Machine-learning estimates, not calculations

| compound | method | remark | ideal work of separation [J/m²] |
|---|---|---|---|
| trigonal PtSe₂ (0001)/orthorhombic SrZnO₂ (001) interface | estimated r2SCAN+rVV10 | this method failed a lab check: work of separation | 0.59 |
| orthorhombic Cu₂GeTe₃ (010)/orthorhombic LaInO₃ (001) interface | estimated r2SCAN+rVV10 | this method failed a lab check: work of separation | 1.04 |